## Na(110) on Al-ended γ-LiAlO2-type LiAlO2(101)
ML-r2SCAN+rVV10 results
remark: this method failed a lab check
work of adhesion (capped at twice the metal surface energy): 0.6 J/m²

## In(101) on N-ended Ti3AlN(001) (antiperovskite structure)
ML-r2SCAN+rVV10 results
remark: this method failed a lab check
work of adhesion (capped at twice the metal surface energy): 1.0 J/m²

## Sr(001) on Si-ended W5Si3-type W5Si3(110)
ML-r2SCAN+rVV10 results
remark: this method failed a lab check
work of adhesion (capped at twice the metal surface energy): 0.8 J/m²

## CoAl(110) on TaN(001) (rock salt structure)
ML-r2SCAN+rVV10 results
remark: this method failed a lab check
work of adhesion (capped at twice the metal surface energy): 3.0 J/m²

## Pd(111) on anti-CdI2-type Nb2C(01−12)
ML-r2SCAN+rVV10 results
remark: this method failed a lab check
work of adhesion (capped at twice the metal surface energy): 3.7 J/m²

## Zn(0001) on Si-ended Mo5Si3(110) (W5Si3 structure)
ML-r2SCAN+rVV10 results
remark: this method failed a lab check
work of adhesion (capped at twice the metal surface energy): 1.1 J/m²

## Ba(110) on W5Si3-type Mo5Si3(101)
ML-r2SCAN+rVV10 results
remark: this method failed a lab check
work of adhesion (capped at twice the metal surface energy): 0.8 J/m²

## Ce(111) on C40-type VSi2(11−21)
ML-r2SCAN+rVV10 results
remark: this method failed a lab check
work of adhesion (capped at twice the metal surface energy): 2.9 J/m²

## Pb(111) on MoN-ended δ-MoN-type MoN(11−20)
ML-r2SCAN+rVV10 results
remark: this method failed a lab check
work of adhesion (capped at twice the metal surface energy): 0.9 J/m²

## Ir(111) on MgTiO3(0001) (ilmenite structure)
ML-r2SCAN+rVV10 results
remark: this method failed a lab check
work of adhesion (capped at twice the metal surface energy): 0.9 J/m²

## CuPd(110) on zircon-type HfSiO4(101)
ML-r2SCAN+rVV10 results
remark: this method failed a lab check
work of adhesion (capped at twice the metal surface energy): 1.3 J/m²

## Zn(0001) on molybdenum disilicide-type WSi2(001)
ML-r2SCAN+rVV10 results
remark: this method failed a lab check
work of adhesion (capped at twice the metal surface energy): 1.1 J/m²